Estimates, from a fitted model

ML-estimated room-temperature thermal conductivity [W/(m K)]:
Bi2Te2.86S0.14 1.1
In2Sn2Se5 0.71
Mg0.38Zn0.62Te 3.7
Rb2P2Si 1.7
Li2Cr2Se2O11 3.6
Al2GeO5 8
NdSbO4 4.8
HBi(RuO3)2 2.2
Li6Hf3Ag4Te3O20 1.6
BaIn4Se7 0.56
Na6Li3Sb5Se12 0.62
Ga2In2GeO8 6.0
ZnEuS2 [R-3m, rhombohedral] 1.8
Cd0.03Zn0.97Te 7.5
K7Ni6Ag3S11 1.5
AlCuC 13
Ba3Sb2 [P-3m1, trigonal] 1.0
CsCr2SeO5F7 1.0
AlS 12
ordered Ge0.25Sn0.75Sr2 [Fm-3m, cubic] 0.66
Sm2KTe5Ag3 0.59
ZnSnP0.3As1.7 2.5
LiTiCl5 0.9
DyGa3Cl12 0.9